Estimated by a model fitted to DFT

With ML-estimated r2SCAN+rVV10, we obtain for TiTc (100)/K2HgO2 (001) (remark: this method failed a lab check: work of separation) a work of separation of 0.73 J/m2. With ML-estimated r2SCAN+rVV10, we obtain for SrF2 (110)/SrCuAs (10-12) a work of separation of 0.83 J/m2. With ML-estimated r2SCAN+rVV10, we obtain for Pnma Sb2Se3(100) on F-43m LiAlSi(110) a work of separation of 0.81 J/m2. With ML-estimated r2SCAN+rVV10, we obtain for I-42d SiO2(110) on Fm-3m BaF2(111) a work of separation of 1.5 J/m2. Calculations on WC (11-20)/NbRh3 (100) with ML-estimated r2SCAN+rVV10 yield a work of separation of 4.84 J/m2. Calculations on CaCl2 (010)/AgGaS2 (101) with ML-estimated r2SCAN+rVV10 yield a work of separation of 0.62 J/m2. With ML-estimated r2SCAN+rVV10, we obtain for YSi (010) covered by Fe (110) (remark: this method has passed no lab check, and failed one on pairs that react) a work of separation of 2.67 J/m2. With ML-estimated r2SCAN+rVV10, we obtain for CuInSe2 (110)/Cu3NbSe4 (110) a work of separation of 0.69 J/m2. With ML-estimated r2SCAN+rVV10, we obtain for P63/mmc NiSb(0001) on P-3m1 PtSe2(0001) a work of separation of 2.09 J/m2. Calculations on tetragonal GeO2 (101)/Se (10-10) with ML-estimated r2SCAN+rVV10 yield a work of separation of 0.38 J/m2. Calculations on Ta2C (0001)/GdSb (100) with ML-estimated r2SCAN+rVV10 yield a work of separation of 2.87 J/m2. Calculations on W2C (010)/Mo3B2 (100) with ML-estimated r2SCAN+rVV10 yield a work of separation of 5 J/m2. With ML-estimated r2SCAN+rVV10, we obtain for HfGe2 (010)/HgPo (110) a work of separation of 1.65 J/m2. Calculations on Fd-3m LaRh2(110) on Fm-3m LaMg3(100) with ML-estimated r2SCAN+rVV10 yield a work of separation of 2.88 J/m2. Calculations on Fm-3m NbC(100) on Pmc21 ScAlN2(010) [wurtzite (10-10)] with ML-estimated r2SCAN+rVV10 (remark: this method failed a lab check: work of separation) yield a work of separation of 1.84 J/m2. Calculations on HfN (100)/ScB2 (0001) with ML-estimated r2SCAN+rVV10 yield a work of separation of 4.02 J/m2.